These calculated values have been blurred a little, so none is exact

| compound | space group | case | method | remark | result |
|---|---|---|---|---|---|
| bixbyite indium oxide | Ia-3 | Si-Hf pair (Si_In–Hf_In) | approximate HSE06 | - | binding energy (positive if they attract) (Fermi level at mid-gap) -0.33 eV |
| monoclinic hafnium oxide | P2_1/c | Li-C pair (Li_i–C_O) | approximate HSE06 | - | binding energy (positive if they attract) (C_O(-1) + Li_i(+1) → C_O–Li_i(0)) 0.55 eV |
| corundum (alumina) | - | C-C pair (C_O–C_Al) | approximate HSE06 | a level of C_Al–C_O may be missing | transition level above valence band (+3/0) 3.21 eV |
| gallium nitride | - | Ni hopping between interstitial positions, q=+2, unpaired electrons: 2 | approximate r2SCAN | - | migration barrier (within the (0 0 1) plane) 1.08 eV |
| α-quartz silica | - | Cu-Zr pair (Cu_i–Zr_Si) | approximate HSE06 | the host may rearrange around Zr_Si–Cu_i(-1); the host may rearrange around Cu_i(-1) | binding energy (positive if they attract) (Zr_Si(0) + Cu_i(-1) → Zr_Si–Cu_i(-1)) 0.98 eV |
| 3C-silicon carbide | F-43m | B-Al pair (B_Si–Al_Si) | approximate HSE06 | Al_Si(0) may not be converged | binding energy (positive if they attract) (Al_Si(0) + B_Si(0) → Al_Si–B_Si(0)) 0.37 eV |
| tetragonal germanium dioxide | - | vacancy-Sb pair (V_Ge–Sb_Ge) | approximate HSE06 | v_Ge can rearrange into a lower defect | binding energy (positive if they attract) (Sb_Ge(+1) + v_Ge(-3) → Sb_Ge–v_Ge(-2)) 2.07 eV |
| h-boron nitride | P6_3/mmc | N-C pair (N_B–C_B) | approximate HSE06 | some electrons of C_B–N_B(-2) may be the host's own; the host may rearrange around N_B(-1) | binding energy (positive if they attract) (Fermi level at the conduction band's bottom) 2.24 eV |